These calculated values have been blurred a little, so none is exact

We ran approximate DFT-HSE06 on a Ga–Zn defect pair (Ga_Sn–Zn_Sn) in tetragonal rutile stannic oxide (remark: the host may rearrange around Ga_Sn–Zn_Sn(-1)) and found that its (-1/-2) thermodynamic transition level below the conduction band edge is 1.27 eV.